Machine-learning estimates, not calculations

At the ML-r2SCAN+rVV10 level, a film of RuAl(111) on PtS(100) (remark: this method failed a lab check: work of separation) shows an ideal work of separation of 3.01 J/m².
According to ML-r2SCAN+rVV10, I4/mcm Zr2Ni(110) on Pm-3m Fe4N(111) has an ideal work of separation of 4.69 J/m².
According to ML-r2SCAN+rVV10, a film of HgPo(110) on HfMo2(110) has an ideal work of separation of 3.03 J/m².
According to ML-r2SCAN+rVV10, a film of Au(100) on Mn3Ga(001) has an ideal work of separation of 3.4 J/m².
According to ML-r2SCAN+rVV10, a film of β-W(100) on NbRu(101) has an ideal work of separation of 5.41 J/m².
At the ML-r2SCAN+rVV10 level, Pbcn Rh2O3(100) on Pnma Sr2Si(001) shows an ideal work of separation of 2.58 J/m².
According to ML-r2SCAN+rVV10, a film of Sr2GeSe4(010) on Y3TaO7(100) has an ideal work of separation of 1.42 J/m².
According to ML-r2SCAN+rVV10, a film of fcc Co(111) on rhombohedral Ga2O3(0001) (remark: this method failed a lab check: work of separation) has an ideal work of separation of 1.36 J/m².
According to ML-r2SCAN+rVV10, Fm-3m Ca(111) on Fm-3m KBr(100) (remark: this method failed a lab check: work of separation) has an ideal work of separation of 0.21 J/m².
According to ML-r2SCAN+rVV10, Pm-3m ScAl3(100) on R-3m LiCoO2(10-14) (remark: this method failed a lab check: work of separation) has an ideal work of separation of 2.99 J/m².
At the ML-r2SCAN+rVV10 level, a film of IrGe(001) on Mo2N(101) shows an ideal work of separation of 4.28 J/m².
At the ML-r2SCAN+rVV10 level, a film of V(100) on HoAs(100) shows an ideal work of separation of 2.65 J/m².
At the ML-r2SCAN+rVV10 level, a film of VB(010) on Fe3C(010) shows an ideal work of separation of 5.47 J/m².
At the ML-r2SCAN+rVV10 level, a Sb(0001) coating on MgO(110) (remark: this method failed a lab check: a work of adhesion's change between two substrates) shows an ideal work of separation of 0.54 J/m².
At the ML-r2SCAN+rVV10 level, a film of Li3P(10-10) on SrCuAs(0001) shows an ideal work of separation of 1.38 J/m².
According to ML-r2SCAN+rVV10, a film of Cu2GeTe3(010) on ZrPtGe(001) has an ideal work of separation of 1.57 J/m².
According to ML-r2SCAN+rVV10, I4/mcm Zr2Ni(101) on I4/mmm In(101) has an ideal work of separation of 2.7 J/m².
According to ML-r2SCAN+rVV10, a film of PbTi3O7(001) on BaO2H2(001) has an ideal work of separation of 1.58 J/m².
At the ML-r2SCAN+rVV10 level, Pt(001) on TiB(101) (FeB structure) (remark: this method has passed no lab check, and failed one on pairs that react) shows an ideal work of separation of 5.15 J/m².
At the ML-r2SCAN+rVV10 level, a film of Mo2N(001) on hexagonal C(0001) shows an ideal work of separation of 0.75 J/m².
According to ML-r2SCAN+rVV10, a film of SnO2(110) on NdPdBi(110) has an ideal work of separation of 1.92 J/m².
According to ML-r2SCAN+rVV10, a film of CaTe(100) on Ba2PCl(10-14) has an ideal work of separation of 0.87 J/m².
At the ML-r2SCAN+rVV10 level, a film of MgAu(111) on Ta(110) shows an ideal work of separation of 3.17 J/m².
According to ML-r2SCAN+rVV10, Hf(0001) on LaOBr(001) (matlockite structure) (remark: this method failed a lab check: a work of adhesion's change between two substrates) has an ideal work of separation of 0.62 J/m².
According to ML-r2SCAN+rVV10, a film of Ti5Si3(10-10) on ferroelectric orthorhombic HfO2(210) (remark: this method failed a lab check: work of separation) has an ideal work of separation of 2.32 J/m².
According to ML-r2SCAN+rVV10, a film of RbTbSe2(10-14) on tetragonal BaTiO3(210) has an ideal work of separation of 1.21 J/m².
According to ML-r2SCAN+rVV10, a film of PrHg(111) on TmIn3(111) has an ideal work of separation of 1.76 J/m².
According to ML-r2SCAN+rVV10, Fm-3m VN(100) on Fm-3m Co2MnSi(111) has an ideal work of separation of 3.15 J/m².
At the ML-r2SCAN+rVV10 level, a film of Co2AlSi2(0001) on Ag(111) shows an ideal work of separation of 2.07 J/m².
At the ML-r2SCAN+rVV10 level, a film of Li(100) on LiTl(110) shows an ideal work of separation of 1.13 J/m².
At the ML-r2SCAN+rVV10 level, a film of Pt2Si3(10-10) on YbIn(100) shows an ideal work of separation of 2.52 J/m².
At the ML-r2SCAN+rVV10 level, a La(001) coating on Si2N2O(110) (remark: this method failed its lab check) shows an ideal work of separation of 2.53 J/m².